Surrogate-model predictions

| compound | symmetry | case | functional | result |
|---|---|---|---|---|
| θ-Al2O3 | - | Sr on Al's site next to a vacancy of O | estimated HSE06 | pair binding energy (Sr_Al(-1) + v_O(+2) → Sr_Al–v_O(+1)) 2.89 eV |
| monoclinic HfO2 | - | nearest-neighbour configuration of one S atom in place of a host O atom and one C atom in place of a host Hf atom | ML-HSE06 | pair binding energy at total charge +4 4.33 eV |
| In0.5Ga0.5As, with In and Ga in alternate (001) planes (the real alloy is mostly random) | - | Cu_Ga-N_As complex | ML-HSE06 | neutral-state association energy 0.13 eV |
| MgO | Fm-3m | interstitial H atom and a single H interstitial side by side | estimated HSE06 | association energy for H_i(-1) + H_i(-1) → H_i–H_i(-2) -0.18 eV |
| zinc-blende InP | - | Ge_In-S_P pair | estimated HSE06 | binding energy (positive if they attract) (Ge_In(+1) + S_P(+1) → Ge_In–S_P(+2)) -0.57 eV |
| wurtzite ZnO | - | C on O's site next to interstitial O | ML-estimated HSE06 | binding energy of the pair in charge state +3 2.41 eV |
| Si2N2O | Cmc21 | O at a N site next to substitutional S on the N sublattice | ML-estimated HSE06 | binding energy when E_F lies at the conduction band's bottom -0.21 eV |
| diamond-cubic Ge | Fd-3m | Al_Ge-Cl_i pair | ML-estimated HSE06 | complex binding energy for total charge 0 0.9 eV |
| α-quartz SiO2 | - | nearest-neighbour pair of a single Y atom replacing Si and an extra Li atom between lattice sites | surrogate HSE06 | complex binding energy for total charge 0 1.51 eV |
| zircon, ZrSiO4 | - | nearest-neighbour pair of a single Mg atom replacing Zr and the Nb-on-Si substitution | surrogate HSE06 | binding energy at E_F = the valence band's top 0.06 eV |
| 2H-MoS2 | P63/mmc | nearest-neighbour configuration of Mg substituting for Mo and substitutional P on the S site | ML-predicted HSE06 | binding energy (positive if they attract) (Fermi level at mid-gap) 0.4 eV |
| hexagonal La2O3 | - | Si occupying one La site paired with C occupying one La site at nearest-neighbour distance | surrogate HSE06 | binding energy of the complex formed via C_La(+4) + Si_La(+1) → C_La–Si_La(+5) 0.71 eV |
| zinc-blende ZnSe | - | nearest-neighbor pair of a hydrogen atom at an interstitial site and a gallium atom occupying a zinc site | ML-HSE06 | binding energy associated with Ga_Zn(+1) + H_i(+1) → Ga_Zn–H_i(+2) -0.3 eV |
| α-GaN | - | Se_N-Sn_Ga pair | surrogate HSE06 | equilibrium binding energy at the valence band's top -0.85 eV |
| romarchite (SnO) | - | one P atom in place of a host O atom immediately neighbouring a single P atom replacing O | ML-HSE06 | fixed-charge binding energy (q = -2) -0.11 eV |
| diamond cubic Si | - | interstitial Mn next to interstitial N | estimated HSE06 | E_B (neutral) 2.47 eV |
| zinc-blende GaSb | - | C_Sb-Li_Ga complex | estimated HSE06 | binding energy (positive if they attract) (C_Sb(-1) + Li_Ga(-2) → C_Sb–Li_Ga(-3)) -0.18 eV |
| zinc-blende SiGe | F-43m | P_Ge-N_i pair, an ordered alloy | ML-estimated HSE06 | pair binding energy at total charge 0 0.89 eV |
| β-Ga2O3 | C2/m | Mo on Ga's site next to interstitial F | estimated HSE06 | binding energy for E_F pinned at the conduction band's bottom 0.28 eV |
| 4H-SiC | - | substitutional S on the C sublattice paired with a Li atom at an interstitial site | estimated HSE06 | binding energy with the Fermi level at the valence band's top -0.82 eV |
| crystalline InGaZnO4, with Ga and Zn ordered in rows | - | Fe on the Zn sublattice directly beside substitutional Sn on the Ga site | ML-predicted HSE06 | binding energy in the neutral charge state 0.06 eV |
| wurtzite AlN | - | Re atom occupying an Al site paired with Sc at an Al site | ML-HSE06 | binding energy for Re_Al(+1) + Sc_Al(0) → Re_Al–Sc_Al(+1) 0.15 eV |
| zinc-blende ZnS | F-43m | Al on the Zn sublattice in the first coordination shell of Ba occupying one Zn site | ML-HSE06 | charge-neutral pair binding energy 0.15 eV |
| bulk hexagonal BN | - | complex of Ag at a B site and Si replacing a N atom | estimated HSE06 | binding energy for E_F pinned at the valence band's top 6.32 eV |